Predictions of a model fitted to DFT (not first-principles results)

monoclinic N3TaZn2 (#12), Zn self-interstitial, growth conditions giving the lowest defect formation energy by ML-r²SCAN with HSE06 band edges (remark: further charges may be stable) -> formation energy with Fermi level in mid gap 2.0 eV
monoclinic CuNb3O8 (#14), Cl in an interstitial position, growth conditions giving the lowest defect formation energy by ML-r²SCAN with HSE06 band edges (remark: further charges may be stable) -> formation energy with Fermi level in mid gap 3.2 eV
cubic AsGa4Sb3 (#215), H in an interstitial position by an ML model of the study of a defect (r²SCAN+rVV10, against HSE06's band edges) (remark: further charges may be stable) -> defect's formation energy in mid-gap, under the growth that favours it 1.9 eV
YSc5N6 (C2/m), W on Y's site by an ML model of the study of a defect (r²SCAN, against HSE06's band edges) (remark: further charges may be stable) -> defect's formation energy in mid-gap, under the growth that favours it -1.1 eV
cubic PbTe (#225), H in an interstitial position, growth conditions giving the lowest defect formation energy by ML-r²SCAN+rVV10 with HSE06 band edges (remark: further charges may be stable) -> formation energy with Fermi level in mid gap 1.8 eV
Sr6ZrO8 (Fm-3m), O vacancy, in the growth that favours it most by ML-r²SCAN with HSE06 band edges (remark: further charges may be stable) -> formation energy with Fermi level in mid gap -0.8 eV
rhombohedral MgO3Zr (#161), N in an interstitial position by an ML model of the study of a defect (r²SCAN, against HSE06's band edges) (remark: further charges may be stable) -> defect's formation energy in mid-gap, under the growth that favours it 5.7 eV
monoclinic CdMg2Se3 (#9), Al on the Mg site, growth conditions giving the lowest defect formation energy by ML-r²SCAN+rVV10 with HSE06 band edges (remark: further charges may be stable) -> formation energy with Fermi level in mid gap -0.4 eV
Cu3InGaO6 (R3m), Y on Cu's site, in the growth that favours it most by ML-r²SCAN with HSE06 band edges (remark: further charges may be stable) -> formation energy with Fermi level in mid gap 1.7 eV
tetragonal Mg2O8SrV2 (#110), Na in an interstitial position, growth conditions giving the lowest defect formation energy by ML-r²SCAN with HSE06 band edges (remark: further charges may be stable) -> formation energy with Fermi level in mid gap 0.0 eV
GaTe (C2/m), I on Te's site, in the growth that favours it most by ML-r²SCAN+rVV10 with HSE06 band edges (remark: further charges may be stable) -> formation energy with Fermi level in mid gap 1.1 eV
orthorhombic InO4V, Mg on the In site, growth conditions giving the lowest defect formation energy by ML-r²SCAN with HSE06 band edges (remark: further charges may be stable) -> formation energy with Fermi level in mid gap 0.6 eV
triclinic AlO4V (#2), N on the O site, growth conditions giving the lowest defect formation energy by ML-r²SCAN with HSE06 band edges (remark: further charges may be stable) -> formation energy with Fermi level in mid gap 4.1 eV
tetragonal CdSb2 (#98), H in an interstitial position by an ML model of the study of a defect (r²SCAN+rVV10, against HSE06's band edges) (remark: further charges may be stable) -> defect's formation energy in mid-gap, under the growth that favours it 1.1 eV
tetragonal Ca2O4Si (#122), Li on the Ca site by an ML model of the study of a defect (r²SCAN, against HSE06's band edges, with one trapped carrier's self-interaction removed) (remark: further charges may be stable) -> defect's formation energy in mid-gap, under the growth that favours it 0.0 eV
AgMg2InSe4 (Cm), Cu on Mg's site, in the growth that favours it most by ML-r²SCAN+rVV10 with HSE06 band edges (remark: further charges may be stable) -> formation energy with Fermi level in mid gap 0.3 eV